A fitted model's guesses (not simulated directly)

ML-r2SCAN gives Na4Sn2SeS3O16 (P-1) a r2SCAN electronic dielectric constant of 2.82. ML-HSEsol predicts that NaTaS6 (Cc) has a clamped-ion dielectric permittivity ε(∞) of 5.31. ML-HSE06 gives CuAl2SbO6 (P-6c2) a clamped-ion dielectric permittivity ε(∞) of 3.49. ML-r2SCAN0 predicts that Na2AlBO4 (P21) has a clamped-ion dielectric permittivity ε(∞) of 2.38. ML-HSE06 predicts that K2SiF6 (C2/c) has a clamped-ion dielectric permittivity ε(∞) of 1.88. ML-r2SCAN gives RbBe2AlSe4 (C2/m) a r2SCAN electronic dielectric constant of 4.57. ML-HSE06 predicts that Tm4Mn9Ga2Si9O36 (P-1) has a clamped-ion dielectric permittivity ε(∞) of 3.21. ML-r2SCAN and r2SCAN+rVV10 gives BiOCl (Pnma) a clamped-ion dielectric permittivity ε(∞) of 5.25. ML-r2SCAN gives Rb2LiVS4 (Fddd) a clamped-ion dielectric permittivity ε(∞) of 3.72. ML-r2SCAN predicts that CZr3O8 (I-42m) has a clamped-ion dielectric permittivity ε(∞) of 4.79. ML-HSE06 gives Ti2Co3Mo2Pd2O17 (P21/m) a clamped-ion dielectric permittivity ε(∞) of 5.20. ML-r2SCAN predicts that Co6ZrWS8 (F-43m) has a clamped-ion dielectric permittivity ε(∞) of 9.7. ML-r2SCAN predicts that Na5CoO2S (P4/mmm) has a clamped-ion dielectric permittivity ε(∞) of 3.59. ML-r2SCAN gives KLiSe2O7 (P-1) a r2SCAN electronic dielectric constant of 2.54. ML-HSE06 predicts that CH2O2 (Pna21) has a clamped-ion dielectric permittivity ε(∞) of 2.27. ML-HSE06 predicts that MgInAlO4 (P4122) has a clamped-ion dielectric permittivity ε(∞) of 3.29.